Neural-network predictions for real and hypothetical materials (not first-principles results):

With ML-r2SCAN, we obtain for IrFe₂Li (No. 139) a shear modulus of 65 GPa.

Calculations on Ti3InGe2Bi5Te3 (P1) with ML-r²SCAN+rVV10 yield a shear modulus of 25.8 GPa.